These calculated values have been blurred a little, so none is exact.

This section concerns Se in place of Ge or Si at the interface of Ge on Si(001) (1.69×10¹⁴ per cm²), whose E(Si site, interior of Si) − E(main interface site) in approximate HSE is 0.0 eV.
If you need the E_seg relative to the bulk for substitutional B on Ge site 6 (1 Ti, 1 Ge and 2 Si neighbors) in plane 1 of the amorphous Ti0.50(Si,Ge)0.50/Si0.5Ge0.5 contact (wide sample 6), approximate r2SCAN (VASP, relaxed) gives 0.20 eV.
Entry for a 2-fold supercell of the (10-11) ruthenium grain boundary with nitrogen occupying interstice 3: approximate r2SCAN (VASP, on a learned potential's structure, cutoff ev: 450, mesh ang: 32, semicore: True) segregation energy per point defect = -0.53 eV.
The value we adopt for the approximate r2SCAN with HSE06 band edges φ_Bp of the interface between Ti3Ga and InAlAs2 (001) (remark: this method failed its lab check) is 1.1 eV.
At the approximate r²SCAN level, the energy of the lowest-lying structure found with net charge -3 and pair distance 4.16 Å, referenced to the closest pair for a pair made of nitrogen replacing oxygen and strontium replacing hafnium in HfO2 (hafnium oxide) (Pca21) is -0.65 eV.
Based on approximate r2SCAN (Ansatz, on a learned potential's structure, mesh ang: 45), the segregation energy per point defect for a Σ17(530) grain boundary in Mo, second form, with its roomy atom taken out and its tight atom taken out is estimated at about -2.9 eV.
The transfer energy from bulk Si to bulk Si0.75Ge0.25 obtained with approximate r²SCAN for Be in place of Ge or Si at the interface of Si0.75Ge0.25 on Si(001) (1.69×10¹⁴ per cm²) (remark: the alloy is an ordered stand-in) is -0.45 eV.
The unrelaxed work of adhesion obtained with approximate r2SCAN+rVV10 for the Cr (110)/ML ZrS2 junction (remark: the sheet didn't stay whole) is about 2.8 J m-2.
Within the approximate r2SCAN+rVV10 with HSE06 band edges approximation, the valence band offset E_v(Si) − E_v(HoNiSb) for cubic Si (110)/half-Heusler HoNiSb (110) (remark: 4f levels left out) takes the value about -0.6 eV.
The transition level (2+/0) below E_c obtained with approximate HSE for Cl on Se's site next to interstitial H in zinc-blende ZnSe (F-43m) (remark: Cl_Se–H_i(+2) is lower with its parts further apart) is 1.15 eV.
